Estimates, from a fitted model

# ML-estimated atomic volume [Å³]
monoclinic C₈H₇Co₂O₆V (Cc, No. 9), 11.1
PdSr₂F₆, 15.6
MgGeWO₆, 10.7
CdNa₂P, 24
NiCdBaF₇, 13.8
TlBaPO₄, 16.9
Ti₄CeRb, 27
AsH₇C₃O₅, 9.8
KFe₃S₂O₆H₆, 11.9
CsH₅C₆BrN₂O₄, 13.2
orthorhombic TlB₂SrF₉ (Pnma, No. 62), 14.3
ScCrW₂O₈, 11.2
Ta₃K₃Ge₂O₁₃, 14.2
CsF₇SnZr, 17.4
Al₃Cs₅Se₇, 36
BaMnSi2O6, 13.6